Estimates, from a fitted model

For each compound: ML-estimated high-frequency dielectric constant; ML-estimated dielectric constant; ML-estimated highest phonon frequency [meV]; ML-estimated Debye temperature [K]; ML-estimated volume per atom [Å³]
Nb2CoPb3O9 6.0 62 98.3 327 13.3
Mg0.87Fe0.13O 3.2 11 68.4 829 9.6
HgFe2O4 (mercury ferrite) 5.5 16 85.1 338 12.1
NdLaO3 4.4 29 69.1 381 16.0
NaEu4(GaN2)3 7.2 18 74.0 363 15.4
Tl2S3 (thallium(III) sulfide) 7.7 24 47.9 142 26